Surrogate-model predictions

Within surrogate HSE06, the Ni interstitial immediately neighbouring the Ga_C substitutional defect in C (space group Fd-3m) is found to have a pair binding energy at total charge -1 of 0.54 eV. Within estimated HSE06, As interstitial [-1] in ZrSiO4 (zircon-type) is found to have a hopping barrier for long-range diffusion of 0.65 eV. Ru migration by the interstitial mechanism in GaP (space group F-43m) (zinc-blende, charge 0) was studied in ML-predicted r2SCAN, where its migration barrier equals 0.92 eV. An Al dopant on a Si site next to a vanadium dopant on a C site in 4H-SiC was studied in ML-HSE06 (remark: shallow levels aren't counted), where its (+/0) charge transition level above the VBM equals 0.97 eV.